compound & method & remark & result \\
\hline
TbN(100) (Fm3̄m) on GaPO₄(101̄2) (P3₁21) & ML-r²SCAN+rVV10 with HSE06 band edges & 4f levels left out & barrier height for holes going from TbN to GaPO₄ 3.5 eV \\
CsCl(110) (Pm3̄m) on ZnSiN₂(100) (Pna2₁) & ML-r²SCAN+rVV10 with HSE06 band edges & - & barrier height for holes going from CsCl to ZnSiN₂ -1.4 eV \\
MgCl₂(0001) (P3̄m1) on TiO₂(110) (P4₂/mnm) & ML-r²SCAN+rVV10 with HSE06 band edges & - & barrier height for holes going from MgCl₂ to TiO₂ -0.8 eV \\
KZnF₃(100) (Pm3̄m) on Sr₂NI(101̄1) (R3̄m) & ML-r²SCAN+rVV10 with HSE06 band edges & - & barrier height for holes going from KZnF₃ to Sr₂NI -4.1 eV \\
BN(0001) (P6₃/mmc) on SnO₂(110) (P4₂/mnm), coincidence cell 2 & ML-r²SCAN+rVV10 with HSE06 band edges & - & barrier height for holes going from BN to SnO₂ 2.2 eV \\
CaPdF₆(011̄2) (R3̄) on ZnO(101̄0) (P6₃mc) & ML-r²SCAN+rVV10 with HSE06 band edges & - & barrier height for holes going from CaPdF₆ to ZnO -2.6 eV \\
Fddd Sc2Se3(001) on F-43m InP(111)A, fit 2 & ML-r²SCAN+rVV10 with HSE06 band edges & - & barrier height for holes going from Sc₂Se₃ to InP -0.2 eV \\
I-42d AgGaS2(101) on Fd-3m Si(110) & ML-r²SCAN+rVV10 with HSE06 band edges & - & barrier height for holes going from AgGaS₂ to Si -0.9 eV \\